Output of a DFT surrogate for materials that may not exist (not simulated directly)

ML-DFT-r2SCAN run on Ca2Ni3AuGa4 intermetallic (P-4m2) finished: solar absorptance at zero transmittance = 30 %